Crystal & Space group & Method & Result \\
\hline
Dy7Pd2Te2 & Imm2 & ML-DFT-r2SCAN & plasma frequency 2.02 eV \\
Tb2AlGe2 & P4/mbm & ML-DFT-r2SCAN & plasma frequency 3.38 eV \\
tetragonal Pd₁₂CoZn₃ & P4/mmm & ML-DFT-r2SCAN & plasma frequency 4.92 eV \\
tetragonal Y₅PTe₄ & I4/mmm & ML-r²SCAN+rVV10 & plasma frequency 3.64 eV \\
tetragonal AgSr₃O₄ & P4/mmm & ML-DFT-r2SCAN & plasma frequency 2.38 eV \\
Sr8Al2Si2Mo5Pt & C2/m & ML-DFT-r2SCAN & plasma frequency 1.75 eV \\
hexagonal Mo₄Ni₃Sc₃As₉ & P6/mmm & ML-DFT-r2SCAN & plasma frequency 2.25 eV \\
tetragonal RhCo₃Si₈ & P4/mmm & ML-DFT-r2SCAN & plasma frequency 5.26 eV \\
tetragonal PdZrHf₂ & P4/mmm & ML-DFT-r2SCAN & plasma frequency 4.06 eV \\
monoclinic Sb₆Ir₂Te₃As & C2/m & ML-r²SCAN+rVV10 & plasma frequency 2.89 eV \\
monoclinic In₄Mg₃Sr₂ & P2₁/c & ML-DFT-r2SCAN & plasma frequency 3.13 eV \\
tetragonal Er₇MgZn₄Si₇Pt₈ & P4̄2m & ML-DFT-r2SCAN & plasma frequency 3.34 eV \\
tetragonal Pd₂SrCa₂ & P4/mbm & ML-DFT-r2SCAN & plasma frequency 2.35 eV \\
HfS & P4/nmm & ML-r²SCAN, from the Fermi surface & mean plasma frequency 4.93 eV \\
Sr2RhPt3Zn4 & P-4m2 & ML-DFT-r2SCAN & plasma frequency 3.73 eV \\
orthorhombic RhIrCo₅Ti₃ & Pmmm & ML-DFT-r2SCAN & plasma frequency 3.16 eV \\
monoclinic PdFeSb₄ & P2/m & ML-DFT-r2SCAN & plasma frequency 2.95 eV \\
hexagonal In₂PtHf₆ & P6̄2m & ML-DFT-r2SCAN & plasma frequency 3.78 eV \\
Ca2AuAl3 & P63/mmc & ML-DFT-r2SCAN & plasma frequency 3.31 eV \\
K3Li2U5Te6Rh5S9 & Pmm2 & ML-r²SCAN+rVV10, from the Fermi surface & mean plasma frequency 1.52 eV \\
Hf3Zn5 & P4/mmm & ML-DFT-r2SCAN & plasma frequency 3.92 eV \\
orthorhombic Ga₂CrY₅ & Pca2₁ & ML-DFT-r2SCAN & plasma frequency 1.46 eV \\
orthorhombic Ga₂Co₃Hf & Cmmm & ML-DFT-r2SCAN & plasma frequency 3.31 eV \\
tetragonal NpGdTe₄ & P4mm & ML-DFT-r2SCAN & plasma frequency 4.16 eV \\